Rough figures, taken from calculations and perturbed at random

compound; space group; case; theory; remark; result
α-Al2O3; R-3c; Mg on Al's site next to Ti on Al's site; approximate hybrid DFT (HSE06); -; transition level ε(+/0) measured down from the CBM 7.41 eV
bixbyite In2O3; Ia-3; Ge on In's site next to interstitial F; approximate hybrid DFT (HSE06); "Ge_In–F_i can rearrange into a lower defect; F_i can rearrange into a lower defect"; association energy (isolated defects minus complex) for neutral pair from neutral constituents 2.13 eV
monoclinic hafnium oxide; P2_1/c; In–F defect pair (In_Hf–F_O); approximate hybrid DFT (HSE06); -; association energy (isolated defects minus complex) for neutral pair from neutral constituents 5.89 eV
zinc-blende GaAs; F-43m; Sn on Ga's site next to Te on As's site; approximate hybrid DFT (HSE06); -; association energy (isolated defects minus complex) for neutral pair from neutral constituents 0.17 eV
monoclinic zirconia; P2_1/c; F–N defect pair (F_i–N_O); approximate hybrid DFT (HSE06); "N_O–F_i(0) can rearrange into a lower defect; N_O–F_i can rearrange into a lower defect"; transition level ε(0/2-) measured down from the CBM 2.24 eV
zinc-blende cadmium telluride; -; As–Ag defect pair (As_Te–Ag_Cd); approximate hybrid DFT (HSE06); the host may rearrange around Ag_Cd–As_Te(0); transition level ε(2+/0) measured from the VBM 0.32 eV
silica; P3_221; Ag_i diffusion, α-quartz, +1 charge state; approximate DFT (r2SCAN); -; ΔEm ([0 0 1] direction) 0.26 eV
zinc telluride; F-43m; Ti_i diffusion, zinc-blende, +1 charge state, unpaired electrons: 3; approximate DFT (r2SCAN); -; migration barrier for 3D percolation 1.6 eV
monoclinic gallium oxide; -; vacancy–In defect pair (V_Ga–In_Ga); approximate hybrid DFT (HSE06); "In_Ga–v_Ga(+1) can rearrange into a lower defect; In_Ga–v_Ga can rearrange into a lower defect; the host may rearrange around In_Ga–v_Ga(+1)"; transition level ε(+/0) measured from the VBM 0.64 eV
ordered Hf0.5Zr0.5O2; Pc; Si–Sc defect pair (Si_Hf–Sc_Hf), ordered alloy phase; approximate hybrid DFT (HSE06); some electrons of Sc_Hf–Si_Hf(-2) may be the host's own; transition level ε(-/2-) measured from the VBM 4.89 eV
IGZO; P2/m; vacancy–Zn defect pair (V_In–Zn_Ga), ordered alloy phase; approximate hybrid DFT (HSE06); "Zn_Ga–v_In(-4) can rearrange into a lower defect; Zn_Ga–v_In(-4) may not be converged; Zn_Ga–v_In can rearrange into a lower defect"; transition level ε(3-/4-) measured down from the CBM 1.41 eV
titanium dioxide; P4_2/mnm; Cr_i diffusion, rutile, +3 charge state, unpaired electrons: 3; approximate DFT (r2SCAN); By the program's test, r2SCAN's top is a crossing of two electronic states, and not a smooth saddle; ΔEm ([0 0 1] direction) 1.43 eV
w-aluminum nitride; -; O–C defect pair (O_N–C_N); approximate hybrid DFT (HSE06); -; transition level ε(0/2-) measured from the VBM 5.64 eV
4H-silicon carbide; -; F–C defect pair (F_C–C_Si); approximate hybrid DFT (HSE06); -; transition level ε(-/3-) measured from the VBM 2.72 eV
wurtzite zinc oxide; -; Na–N defect pair (Na_Zn–N_O); approximate hybrid DFT (HSE06); "the host may rearrange around N_O(+3); a level of Na_Zn may be missing"; association energy (isolated defects minus complex) for N_O^3+ + Na_Zn^- ⇌ (N_O-Na_Zn)^2+ 2.27 eV
carbon; Fd-3m; C–C defect pair (C_i–C_i); approximate hybrid DFT (HSE06); -; transition level ε(0/-) measured from the VBM 4.72 eV
zircon (ZrSiO4); -; P–La defect pair (P_Si–La_Zr); approximate hybrid DFT (HSE06); -; association energy (isolated defects minus complex) for La_Zr^- + P_Si^- ⇌ (La_Zr-P_Si)^2- -0.1 eV
hexagonal lanthanum oxide; P-3m1; vacancy–Y defect pair (V_O–Y_La); approximate hybrid DFT (HSE06); -; transition level ε(+/0) measured down from the CBM 1.69 eV
molybdenum; Im-3m; Mo-vacancy-assisted migration of Mo-site In, bcc; approximate DFT (r2SCAN); -; migration barrier for 3D percolation 1.91 eV
rutile tin dioxide; P4_2/mnm; In–F defect pair (In_Sn–F_O); approximate hybrid DFT (HSE06); -; association energy (isolated defects minus complex) for F_O^+ + In_Sn^0 ⇌ (F_O-In_Sn)^+ 0.03 eV
wurtzite gallium nitride; P6_3mc; N–P defect pair (N_i–P_N); approximate hybrid DFT (HSE06); -; association energy (isolated defects minus complex) for EF = Ev + Eg/2 0.14 eV
zinc-blende aluminum arsenide; F-43m; H–Be defect pair (H_i–Be_Al); approximate hybrid DFT (HSE06); -; association energy (isolated defects minus complex) for EF = Ev + Eg/2 0.99 eV
strontium titanate; I4/mcm; Ag_i diffusion, tetragonal, +1 charge state; approximate hybrid DFT (HSE06); -; migration barrier for 3D percolation 1.35 eV
tantalum; Im-3m; Ta-vacancy-assisted migration of Ta-site Co, bcc; approximate DFT (r2SCAN); -; migration barrier for 3D percolation 1.37 eV
Sc2O3; Ia-3; Hf migration by the vacancy mechanism, bixbyite, on Sc's site, paired with a vacancy of Sc, charge -2; approximate DFT (r2SCAN); -; migration barrier for 3D percolation 2.58 eV
CuAu-I ordered InGaAs2; P-4m2; C on As's site next to Zn on Ga's site, an ordered alloy; approximate hybrid DFT (HSE06); at or just beyond a band edge in HSE06; transition level ε(-/2-) measured from the VBM -0.49 eV
titanium; P6_3/mmc; Ti-vacancy-assisted migration of Ti-site Mg, hcp; approximate DFT (r2SCAN); -; energy barrier for migration within the (0 0 1) plane 1.02 eV
silicon-I; -; B–Al defect pair (B_Si–Al_Si); approximate hybrid DFT (HSE06); Al_Si–B_Si(0) may not be converged; transition level ε(0/-) measured from the VBM 0.1 eV
diamond-cubic germanium; Fd-3m; N–C defect pair (N_Ge–C_Ge); approximate hybrid DFT (HSE06); -; transition level ε(-/2-) measured from the VBM 0.4 eV
beryllium oxide; P6_3mc; Be-vacancy-assisted migration of Be-site Zn, wurtzite, -2 charge state; approximate hybrid DFT (HSE06); -; energy barrier for migration within the (0 0 1) plane 1.8 eV
hafnium silicate; I4_1/amd; F_i diffusion, zircon-type, +1 charge state; approximate DFT (r2SCAN); -; ΔEm ([1 0 0] direction) 1.98 eV